Neural-network predictions:

We ran ML-r2SCAN+rVV10 on the (106) surface of Cs2HfS4 [Pbca] and found that its E_vac − E_VBM is 4.11 eV.
We ran ML-r2SCAN with HSE06 band edges on a Cr-on-Al substitution in Al₃Ga₃As₂P₄ [P4̄m2, #115] (at the allowed chemical potentials that minimize its formation energy) (remark: further charges may be stable) and found that its E_form (E_F at midgap) is 1.47 eV.